# ML estimates for real and hypothetical materials

At the ML-DFT-r2SCAN level, Hf$_{3}$SiGa (space group Cmcm) shows a spin-orbit-corrected cohesive energy E$_{coh}$ of 5.81 eV/atom.

According to ML-r²SCAN+rVV10, LiLaTe2 (space group R-3m) has an in-plane (ab) electron effective mass of 0.41 m_e.

At the ML-DFT-r2SCAN level, RhSbO$_{3}$ (space group R$\bar{3}$c) shows an absolute infrared intensity of the most intense band of 1393 km/mol.

At the ML-DFT-r2SCAN level, a-WAl (atomic ratio W:Al = 55:45) (remark: a learned potential made the glass) shows a mean coordination of 12.5.

According to ML-DFT-r2SCAN, BaY$_{11}$ (space group P4/mmm) has a root-mean-square Fermi velocity of 2.25 ×10⁵ m/s.

According to ML-DFT-r2SCAN, La8Mg3Al2Zn3 (space group Pbam) has a width of the energy range where the principal components of Re ε differ in sign of 0.000 eV.

According to ML-DFT-r2SCAN, Ba$_{6}$Au$_{3}$O (space group Cmc2$_{1}$) has a SOC-corrected formation energy of -1.00 eV/atom.

At the ML-DFT-r2SCAN level, the (1 0 0) face of Sn$_{3}$O$_{4}$ (space group P4$_{2}$/mbc) shows a predicted surface gap of 1.83 eV.